Neural-network predictions for materials that may not exist (not calculations):

According to ML-HSE06, CaGa$_{2}$Sn in Fm-3m has a predicted band gap of 0.00 eV.